Crystal & Symmetry & Case & Functional & Remark & Result \\
\hline
Mn & P4₁32, #213 & dilute Sn solute & ML-DFT-r2SCAN & - & heat of solution ΔH_sol from the pure element -0.06 eV \\
zircon-type TbCrO₄ & - & - & ML-DFT-HSE06 & 4f levels left out & predicted energy band gap 1.92 eV \\
BaMg6Hg4 & P-6m2 & - & ML-DFT-r2SCAN & - & heat of formation -0.30 eV atom⁻¹ \\
MgFeRu & Imma, #74 & - & ML-DFT-r2SCAN & - & plasma energy ħω_p 4.02 eV \\